| Compound | Space group | System | Theory | Result |
|---|---|---|---|---|
| YMg2 | Pnma | - | ML-r²SCAN | solar absorptivity of the opaque material 37.5 % |
| Pt$_6$O | Cmmm | - | ML-r²SCAN | universal elastic anisotropy index 0.93 |
| AgPtTeO$_6$ | C2/c | T/K = 300 | ML-r²SCAN | heat-capacity-weighted anharmonic linewidth-to-frequency ratio in percent 0.87 |
| SrFe$_2$SiC | Cmcm | - | ML-r²SCAN | stiffness matrix element C$_{13}$ 60 GPa |